According to ML-r²SCAN+rVV10, I4/m Zr5Te4(110) on P6422 TaSi2(0001) has a shortest nearest-neighbor distance across the interface of 2.61 Å. According to ML-r²SCAN+U, rhombohedral zinc manganese titanium oxide ZnMnTi₂O₆ in R3̄ has a splitting between the lowest CB and the next like-spin CB of 0.00 eV. At the ML-r²SCAN level, monoclinic calcium chromium oxide CaCr₂O₆ in C2/m shows a magnon energy bandwidth of 168 meV. At the ML-r²SCAN level, cubic Sr-Ga compound Sr₄Ga in Pm3̄m shows an ε″ (interband, 1.5 eV) of 14.0. At the ML-r²SCAN level, rhombohedral CaCd₇Al₈As₈S₈ in R3m (300 K) shows a percent of heat-carrying phonon scattering due to four-phonon processes of 15.6. According to ML-r²SCAN+rVV10 shifted to the HSE06 gap, monoclinic radium tin telluride RaSnTe₂ in P2₁/c has a real refractive index (589 nm) of 3.71. At the ML-DD-r²SCANH with spin-orbit coupling level, tetragonal magnesium tungsten oxide MgWO₄ in I4₁/amd shows an E_g^dir − E_g (DD-r2SCANH) of 0.043 eV. At the ML-r²SCAN+rVV10 level, rhombohedral Nb₃Fe₉Au₆Se₁₀O₂₄ in R3̄m shows a volume of 14.1 Å³/atom. At the ML-r²SCAN+U level, monoclinic zinc manganese oxide Zn₂Mn₃O₈ in C2/m shows a splitting between the lowest CB and the next like-spin CB of 0.15 eV. At the ML-r²SCAN+rVV10 level, orthorhombic CaB₂S₆ in Cmce shows a speed of sound (transverse waves) of 2.80 km/s. According to ML-HSE, orthorhombic Y₂BeZnTe₂Se₂ in C222₁ has a predicted direct gap E_g,dir with spin-orbit coupling included of 1.24 eV. At the ML-r²SCAN level, tetragonal Y-Mg-Ir-Ga compound Y₂MgIr₄Ga₃ in P4̄m2 shows a cohesion energy of 5.43 eV/atom.